GdAlRe3BiO15 in P-3m1 was studied in ML-r2SCANh (remark: without LO-TO splitting), where its highest zone-center phonon frequency equals 1048 cm-1. Within ML-r2SCANh, Dy2O2Se in P-3m1 (remark: without LO-TO splitting) is found to have a highest zone-center phonon frequency of 460 cm-1.